Neural-network predictions:

formula; symmetry; theory; shear modulus G [GPa]
Th6Sc23; Fm-3m; ML-r2SCAN; 31
Ti4Ni3Si4; P-43m; ML-r2SCAN; 96
HgIn2Se3; R3m; ML-r2SCAN+rVV10; 10
Sc2Mo3O6; Pnma; ML-r2SCAN+U; 73
Mg9C6Sb2Br4; C2/m; ML-r2SCAN; 40
V3CrHgSb4W3; P1; ML-r2SCAN; 42
Sr2CaCoGe2; R3; ML-r2SCAN; 22
ZnSc4GeO9; Cc; ML-r2SCAN+U; 72
Sc3RuPd3; Pnma; ML-r2SCAN; 41
Sr2SnC3; P21/m; ML-r2SCAN+rVV10; 29
Nb3As2B4; P-3m1; ML-r2SCAN+rVV10; 99
CsNa2Sn3Mg3In3Se12; P2/m; ML-r2SCAN; 24
CeZr7Nb7Al10; P1; ML-r2SCAN; 67
SrNi(CO3)2; R-3; ML-r2SCAN+U; 37
LaFe2B4Pt2; Pm; ML-r2SCAN; 88
Sc6Ra2CO; Fm-3m; ML-r2SCAN; 31
PbMgV2O8; Pm; ML-r2SCAN+U; 37
SrHf6Zr3Au2; P-6m2; ML-r2SCAN; 45
CaY2Ni2Ge5; R-3m; ML-r2SCAN; 52
Li15CaCd6Bi18Pt6; C2/m; ML-r2SCAN+rVV10; 19
MgTaN2; P63/mmc; ML-r2SCAN; 166
Mn2HfNb2S6; R32; ML-r2SCAN+rVV10; 54
SrGa2CuSiAgPd2; R3m; ML-r2SCAN; 31
Ti3Nb4Ge2W4; Immm; ML-PBEsol; 71